# ML estimates for materials that may not exist

[ML-DD-r2SCANH with spin-orbit coupling] monoclinic RaNa₂SiO₂S₂ [C2, monoclinic]: predicted band gap = 5.61 eV
[an ML model of the study of a defect (r2SCAN+rVV10, against HSE06's band edges, with one trapped carrier's self-interaction removed)] tetragonal Zn₄As₂Se [I4̄2d, tetragonal], Ga_Zn defect (remark: further charges may be stable): defect's formation energy in mid-gap, under the growth that favours it = 0.35 eV